| compound | symmetry | case | theory | result |
|---|---|---|---|---|
| triclinic CaBiTeMoO8 | P-1, triclinic | at T = 300 K | ML-r2SCAN+U | isotopically pure lattice thermal conductivity 1.95 W/m-K |
| orthorhombic Ga4SiC4 | Pnma, orthorhombic | - | ML-DFT-r2SCAN | isotropic average of the lattice thermal conductivity tensor at room temperature without isotopic disorder (phonon Boltzmann equation, r2SCAN meta-GGA) 11.2 W/m-K |
| monoclinic sodium calcium uranium oxide Na3Ca2UO6 | C2/m, monoclinic | at T = 300 K | ML-r2SCAN+U | isotopically pure lattice thermal conductivity 5.2 W/m-K |
| tetragonal CaTi3Ge3O12 | I4/mmm, tetragonal | at T = 300 K | ML-DFT-r2SCAN | isotopically pure lattice thermal conductivity 3.8 W/m-K |
| rhombohedral Rb2Ti(IO3)6 | R-3, rhombohedral | at T = 300 K | ML-DFT-r2SCAN | isotopically pure lattice thermal conductivity 1.19 W/m-K |
| Mn2Si4O10(O2) | P-1 | - | ML-r2SCAN+rVV10 | isotropic average of the lattice thermal conductivity tensor at room temperature without isotopic disorder (phonon Boltzmann equation, r2SCAN meta-GGA) 19.6 W/m-K |
| rhombohedral In8SnGeSe8S8 | R3m, rhombohedral | at T = 300 K | ML-r2SCAN+rVV10 | isotopically pure lattice thermal conductivity 1.66 W/m-K |
| M-fergusonite PrNbO4 | - | at T = 300 K | ML-DFT-r2SCAN | isotopically pure lattice thermal conductivity 3.4 W/m-K |
| trigonal aluminum molybdenum oxide Al4Mo2O9 | P-3c1, trigonal | at T = 300 K | ML-DFT-r2SCAN | isotopically pure lattice thermal conductivity 18.5 W/m-K |
| monoclinic cadmium mercury molybdenum sulfide Cd2HgMo2S8 | Cm, monoclinic | at T = 300 K | ML-DFT-r2SCAN | isotopically pure lattice thermal conductivity 0.77 W/m-K |
| KSmSe2 | R-3m | at 300 K | ML-r2SCAN+rVV10 | isotopically pure lattice thermal conductivity 4.2 W/m-K |
| BaZnSb2O5 | P-1 | - | ML-r2SCAN+rVV10 | isotropic average of the lattice thermal conductivity tensor at room temperature without isotopic disorder (phonon Boltzmann equation, r2SCAN meta-GGA) 1.60 W/m-K |
| tetragonal LiAgAt2 | P-421m, tetragonal | at T = 300 K | ML-DFT-r2SCAN | isotopically pure lattice thermal conductivity 0.43 W/m-K |
| orthorhombic Cs4PuTeAs5O15 | Imma, orthorhombic | temperature: 300 | ML-DFT-r2SCAN | isotropic average of the lattice thermal conductivity tensor at room temperature without isotopic disorder (phonon Boltzmann equation, r2SCAN meta-GGA) 0.60 W/m-K |
| monoclinic yttrium titanium scandium sulfide Y2TiScS6 | P21/c, monoclinic | at T = 300 K | ML-DFT-r2SCAN | isotopically pure lattice thermal conductivity 2.44 W/m-K |
| tetragonal GaGeO3 | I4cm, tetragonal | at T = 300 K | ML-DFT-r2SCAN | isotopically pure lattice thermal conductivity 8.8 W/m-K |
| monoclinic Sr2La2As2Rh2S9 | C2, monoclinic | - | ML-DFT-r2SCAN | isotropic average of the lattice thermal conductivity tensor at room temperature without isotopic disorder (phonon Boltzmann equation, r2SCAN meta-GGA) 0.81 W/m-K |
| tetragonal copper mercury aluminum selenide CuHg2AlSe4 | I-4, tetragonal | temperature: 300 | ML-DFT-r2SCAN | isotropic average of the lattice thermal conductivity tensor at room temperature without isotopic disorder (phonon Boltzmann equation, r2SCAN meta-GGA) 0.73 W/m-K |
| trigonal NaAl2GeAs | P3m1, trigonal | temperature: 300 | ML-r2SCAN+rVV10 | isotropic average of the lattice thermal conductivity tensor at room temperature without isotopic disorder (phonon Boltzmann equation, r2SCAN meta-GGA) 5.8 W/m-K |
| monoclinic iron titanium oxide Fe4Ti3O12 | C2/m, monoclinic | temperature: 300 | ML-DFT-r2SCAN | isotropic average of the lattice thermal conductivity tensor at room temperature without isotopic disorder (phonon Boltzmann equation, r2SCAN meta-GGA) 5.0 W/m-K |
| rhombohedral rubidium platinum selenide RbPt2Se3 | R-3m, rhombohedral | at T = 300 K | ML-r2SCAN+rVV10 | isotopically pure lattice thermal conductivity 2.69 W/m-K |
| monoclinic VCuSnPdS6 | Cm, monoclinic | at T = 300 K | ML-r2SCAN+rVV10 | isotopically pure lattice thermal conductivity 5.2 W/m-K |
| tetragonal SrHF | P4/nmm, tetragonal | at T = 300 K | ML-DFT-r2SCAN | isotopically pure lattice thermal conductivity 7.0 W/m-K |
| ScTi4SbIrO12 | P-1 | at 300 K | ML-r2SCAN+U | isotopically pure lattice thermal conductivity 4.5 W/m-K |